Estimates for ideal, clean interfaces

ML-estimated r²SCAN+rVV10 run on film of K(110) on ZnO(10−10) (remark: this method failed a lab check: a work of adhesion's change between two substrates) finished: work of separation = 0.78 J/m²
ML-estimated r²SCAN+rVV10 run on HfTe5(010) [Cmcm] grown on Rh(110) [Fm-3m] finished: work of separation = 2.04 J/m²
ML-estimated r²SCAN+rVV10 run on B(10-11) [R-3m] grown on Bi2Te2Se(0001) [R-3m] finished: work of separation = 1.49 J/m²
ML-estimated r²SCAN+rVV10 run on P-3m1 MgI2(0001) on R-3 CrGeTe3(0001) finished: work of separation = 0.23 J/m²
ML-estimated r²SCAN+rVV10 run on film of Pt(111) on NiSi(011) (remark: this method has passed no lab check, and failed one on pairs that react) finished: work of separation = 4.05 J/m²
ML-estimated r²SCAN+rVV10 run on Zn(0001) [P6_3/mmc] grown on PtSn2(111) [Fm-3m] finished: work of separation = 1.1 J/m²
ML-estimated r²SCAN+rVV10 run on YSi2(001) [I4_1/amd] grown on Ga(001) [Cmce] finished: work of separation = 1.45 J/m²
ML-estimated r²SCAN+rVV10 run on ThNi2(10-10) [P6/mmm] grown on HgIn(10-14) [R-3m] finished: work of separation = 3.22 J/m²